Estimates, from a fitted model

# ML-estimated thermal conductivity [W/(cm K)]; ML-estimated Young's modulus [GPa]; ML-estimated Debye temperature [kelvins]; ML-estimated bulk modulus K [gigapascals]; ML-estimated melting point [K]
LiHgBO₃: 0.0231, 62, 270, 66, 1000
LiTmO₂: 0.052, 150, 430, 110, 2200
YMg₂P₂: 0.068, 123, 445, 67, 2000
BeGa1.977Cr0.023O4: 0.116, 268, 666, 210, 1900
KAsS₂: 0.0151, 20.4, 188, 15, 690
YCoSb: 0.0245, 136, 306, 100, 1700
Sc₀.₄Yb₁.₆Si₂O₇: 0.0390, 193, 515, 150, 2100
FeGeSe₃: 0.0333, 50, 207, 37, 1000